{"compound": "Cs4SnOs3F24", "space_group": "P-1, no. 2", "method": "ML-HSE06", "ε_inf": 2.17}
{"compound": "CdZn26S27", "space_group": "F-43m, no. 216", "method": "ML-r2SCAN", "ε_inf": 5.47}
{"compound": "WSiP3", "space_group": "P-1, no. 2", "method": "ML-HSE06", "ε_inf": 14.2}
{"compound": "Zn2Co3IrS8", "space_group": "P41212, no. 92", "method": "ML-HSE06", "ε_inf": 10.6}
{"compound": "Ag2BaLaF7", "space_group": "Imma, no. 74", "method": "ML-r2SCAN", "ion-clamped dielectric constant (r²SCAN)": 2.61}
{"compound": "ZnLa2O4", "space_group": "Pnma, no. 62", "method": "ML-r2SCAN", "ε_inf": 3.94}
{"compound": "BSb", "space_group": "F-43m", "method": "ML-HSE06, on the structure from r2SCAN+rVV10", "high-frequency dielectric constant (HSE06)": 10.5}
{"compound": "Hf2(BO4)(PO4)", "space_group": "I-4, no. 82", "method": "ML-r2SCAN", "ε_inf": 4.17}
{"compound": "In2ThF7", "space_group": "P21", "method": "ML-HSE06", "ε_inf": 3.06}
{"compound": "PtSi4C5", "space_group": "I-4, no. 82", "method": "ML-r2SCAN", "ion-clamped dielectric constant (r²SCAN)": 9.6}
{"compound": "ZrSi2Se6", "space_group": "Ibam, no. 72", "method": "ML-r2SCAN", "ion-clamped dielectric constant (r²SCAN)": 6.55}
{"compound": "Cu2TmGaSe4", "space_group": "I-4, no. 82", "method": "ML-HSE06", "ε_inf": 7.04}
{"compound": "Rb4CdCl6", "space_group": "R-3c, no. 167", "method": "ML-r2SCAN and r2SCAN+rVV10", "ε_inf": 2.57}
{"compound": "Tl2PbZnBr6", "space_group": "P1, no. 1", "method": "ML-r2SCAN", "ion-clamped dielectric constant (r²SCAN)": 4.16}
{"compound": "MgZnAs2", "space_group": "P212121", "method": "ML-HSE06", "ε_inf": 11.7}
{"compound": "Cs7KPb2O8", "space_group": "P-1, no. 2", "method": "ML-r2SCAN", "ε_inf": 3.33}
{"compound": "NaAg16Cu7P8S32", "space_group": "I-4, no. 82", "method": "ML-HSE06", "ε_inf": 6.21}
{"compound": "LiGa3(N3)N3", "space_group": "Pmn21, no. 31", "method": "ML-HSE06, on the structure from r2SCAN", "high-frequency dielectric constant (HSE06)": 4.22}
{"compound": "PbTiO3", "space_group": "Pbam", "method": "ML-r2SCANh", "ε_inf": 6.37}
{"compound": "Ba4Mn2O7", "space_group": "Cmce, no. 64", "method": "ML-HSE06", "ε_inf": 4.33}
{"compound": "Hf2GeO6", "space_group": "P21/c", "method": "ML-r2SCAN", "ε_inf": 4.28}
{"compound": "Zn2SiSn3P4O17", "space_group": "C2/c", "method": "ML-r2SCAN+U and HSE06", "ε_inf": 3.12}
{"compound": "In3AlS4", "space_group": "Pm", "method": "ML-r2SCAN", "ion-clamped dielectric constant (r²SCAN)": 7.64}
{"compound": "YAuSe2", "space_group": "Ama2, no. 40", "method": "ML-HSEsol", "ε_inf": 8.6}